Estimates from a network trained on simulations for materials that may not exist (not simulated directly)

ML-r²SCAN+U run on Ba2NiLu2O6 (C2/m, #12) finished: effective mass of holes = 4 m_0
ML-r²SCAN+rVV10 run on C6H4Cl4CsNSTe (P-1, #2) finished: effective mass of holes = 5 m_0
ML-r²SCAN run on MoAs3IrO12 (Cc) finished: effective mass of holes = 6 m_0
ML-r²SCAN+rVV10 run on C10H4Cl2N4S4 (C2/c, #15) finished: effective mass of holes = 5 m_0
an ML model of a calculation of effective masses (r²SCAN on HSE06's structure, without spin-orbit coupling) run on Al6Si9BAs4N15 (Cm) finished: average effective mass of holes = 1.1 m_0
ML-r²SCAN run on BaSiN2 (Pnma, #62) finished: effective mass of holes = 1.3 m_0
ML-r²SCAN run on ZrNi16Si15O48 (P1, #1) finished: effective mass of holes = 15 m_0
ML-r²SCAN+rVV10 run on C15H11NO4 (P-1, #2) finished: effective mass of holes = 9 m_0
ML-r²SCAN+rVV10 run on C6H8N2S4 (P2_1/c, #14) finished: effective mass of holes = 5 m_0
ML-r²SCAN+rVV10 run on Na2Ag2PtS4 (sodium silver platinum sulfide) (C2/m, #12) finished: effective mass of holes = 1.0 m_0
ML-r²SCAN+rVV10 run on Rb3YB2O6 (P-3m1, #164) finished: effective mass of holes = 2.1 m_0
ML-r²SCAN+rVV10 run on ScCl3 (R-3) finished: effective mass of holes = 2.1 m_0
ML-r²SCAN+U run on Mn2As7PO24 (P21) finished: effective mass of holes = 19 m_0
ML-r²SCAN+rVV10 run on RbAsCu2Cl6 (P2_1/m, #11) finished: effective mass of holes = 10 m_0
ML-r²SCAN+rVV10 run on InSr2PS5 (Cmc2_1, #36) finished: effective mass of holes = 1.0 m_0
ML-r²SCAN run on KSrF3 (potassium strontium fluoride) (Pm-3m, #221) finished: effective mass of holes = 3 m_0